Surrogate-model predictions

According to surrogate DFT-HSE06, a Cl_i-Ge_C pair in cubic diamond (carbon) has an association energy (positive means attraction) for (Ge_C–Cl_i)^{+} formed from Ge_C^{0} + Cl_i^{+} of 0.12 eV.

According to surrogate DFT-HSE06, Sn on W's site next to interstitial F in 2H-WSe2 [P63/mmc] has an association energy (positive means attraction) for (Sn_W–F_i)^{-} formed from Sn_W^{0} + F_i^{-} of 0.1 eV.

According to ML-DFT-HSE06, a Fe_i-Y_Hf pair in monoclinic hafnium(IV) oxide has an association energy (positive means attraction) for Fermi level at the host's own trapped hole's level of 0.7 eV.

At the estimated DFT-HSE06 level, a Zr_Zn-Be_Zn pair in sphalerite (zinc monosulfide) shows an association energy (positive means attraction) for (Be_Zn–Zr_Zn)^{0} formed from Be_Zn^{0} + Zr_Zn^{0} of 0.21 eV.

At the estimated DFT-HSE06 level, Sc on Hf's site next to Y on Zr's site in HfZrO4 [Pc] (an ordered alloy) shows an association energy (positive means attraction) for E_F at the CBM of -0.14 eV.

According to ML-estimated DFT-HSE06, a Li_i-Si_O pair in bixbyite diindium trioxide has an association energy (positive means attraction) for (Si_O–Li_i)^{0} formed from Si_O^{-} + Li_i^{+} of 0.58 eV.

According to ML-DFT-HSE06, an O_i-K_In pair in InGaZnO4 (indium gallium zinc oxide) [P2/m] (atomically ordered alloy) has an association energy (positive means attraction) for (K_In–O_i)^{+} formed from K_In^{0} + O_i^{+} of 1.12 eV.

At the ML-DFT-HSE06 level, F on O's site next to interstitial vanadium (V, which isn't a vacancy) in beta-Ga2O3 [C2/m] shows an association energy (positive means attraction) for E_F at the CBM of 0.14 eV.

According to ML-predicted DFT-HSE06, Fe on Si's site next to In on Si's site in HfSiO4 [I41/amd] has an association energy (positive means attraction) for (Fe_Si–In_Si)^{2+} formed from Fe_Si^{2+} + In_Si^{0} of 0.23 eV.

At the ML-estimated DFT-HSE06 level, Ge on Al's site next to Sn on Al's site in α-Al2O3 [R-3c] shows an association energy (positive means attraction) for neutral defects of 1.45 eV.

According to surrogate DFT-HSE06, Fe on Al's site next to interstitial Ni in zinc-blende AlAs [F-43m] has an association energy (positive means attraction) for neutral defects of 0.41 eV.

According to estimated DFT-HSE06, a Ni_i-Sc_Ga pair in wurtzite gallium mononitride has an association energy (positive means attraction) for E_F at the CBM of 0.27 eV.

According to surrogate DFT-HSE06, F on C's site next to Mg on Si's site in 4H-SiC [P63mc] has an association energy (positive means attraction) for E_F at midgap of 3.4 eV.

According to ML-predicted DFT-HSE06, Be on Ga's site next to Re on Ga's site in zinc-blende GaAs [F-43m] has an association energy (positive means attraction) for (Be_Ga–Re_Ga)^{+} formed from Be_Ga^{-} + Re_Ga^{2+} of 0.47 eV.

At the surrogate DFT-HSE06 level, Sn on Zn's site next to interstitial Cr in wurtzite ZnO [P63mc] shows an association energy (positive means attraction) for (Sn_Zn–Cr_i)^{0} formed from Sn_Zn^{+} + Cr_i^{0} + e⁻ of 0.65 eV.

According to surrogate DFT-HSE06, a Mn_Al-C_N pair in w-aluminium nitride has an association energy (positive means attraction) for (C_N–Mn_Al)^{0} formed from C_N^{0} + Mn_Al^{0} of 1.32 eV.

According to estimated DFT-HSE06, a F_i-Sn_Ge pair in diamond-cubic germanium [Fd-3m] has an association energy (positive means attraction) for E_F at the CBM of -0.01 eV.

According to ML-DFT-HSE06, a Ca_B-Al_B pair in h-boron nitride [P63/mmc] has an association energy (positive means attraction) for E_F at the VBM of 0.99 eV.

At the ML-predicted DFT-HSE06 level, a Li_i-Sn_Ge pair in zinc blende Si0.5Ge0.5 (atomically ordered alloy) shows an association energy (positive means attraction) for neutral defects of 0.09 eV.

According to ML-DFT-HSE06, Se on P's site next to interstitial Cl in zinc-blende InP [F-43m] has an association energy (positive means attraction) for neutral defects of 1.04 eV.

According to ML-predicted DFT-HSE06, a Si_Ti-Ca_Ti pair in tetragonal strontium titanium trioxide [I4/mcm] has an association energy (positive means attraction) for neutral defects of 0.38 eV.

According to estimated DFT-HSE06, a W_Zn-In_Zn pair in zinc blende ZnSe has an association energy (positive means attraction) for (In_Zn–W_Zn)^{2+} formed from In_Zn^{+} + W_Zn^{+} of -0.21 eV.

According to surrogate DFT-HSE06, a Be_i-V_Ge pair in rutile germanium(IV) oxide [P42/mnm] has an association energy (positive means attraction) for (V_Ge–Be_i)^{2+} formed from V_Ge^{0} + Be_i^{2+} of 1.99 eV.

According to ML-DFT-HSE06, a V_O-V_O pair in monoclinic zirconium(IV) oxide [P21/c] has an association energy (positive means attraction) for (V_O–V_O)^{-} formed from V_O^{-} + V_O^{0} of 0.3 eV.

At the ML-estimated DFT-HSE06 level, Na on Mo's site next to interstitial H in 2H-MoS2 [P63/mmc] shows an association energy (positive means attraction) for neutral defects of 2.26 eV.

According to ML-DFT-HSE06, a F_i-Y_W pair in tungstenite (tungsten(IV) sulfide) [P63/mmc] has an association energy (positive means attraction) for E_F at the VBM of 0.73 eV.

According to ML-DFT-HSE06, an O_i-La_Si pair in beta-trisilicon tetranitride has an association energy (positive means attraction) for (La_Si–O_i)^{0} formed from La_Si^{0} + O_i^{0} of 1.34 eV.

At the surrogate DFT-HSE06 level, As on O's site next to a vacancy of O in alpha-quartz SiO2 [P3221] shows an association energy (positive means attraction) for (As_O–V_O)^{-} formed from As_O^{-} + V_O^{0} of 1.08 eV.

At the ML-predicted DFT-HSE06 level, a H_i-Ga_Ce pair in ceria (ceric oxide) [Fm-3m] shows an association energy (positive means attraction) for neutral defects of 3.39 eV.

At the surrogate DFT-HSE06 level, a Re_Ti-N_O pair in rutile (titanium(IV) oxide) shows an association energy (positive means attraction) for (N_O–Re_Ti)^{+} formed from N_O^{-} + Re_Ti^{2+} of 0.44 eV.

According to ML-DFT-HSE06, a vanadium interstitial neighboring a N interstitial in A-type lanthanum sesquioxide has an association energy (positive means attraction) for (N_i–vanadium_i)^{-} formed from N_i^{-} + vanadium_i^{0} of 0.63 eV.

According to ML-estimated DFT-HSE06, a V_Si-Ge_Si pair in c-elemental silicon has an association energy (positive means attraction) for (Ge_Si–V_Si)^{+} formed from Ge_Si^{0} + V_Si^{+} of 0.5 eV.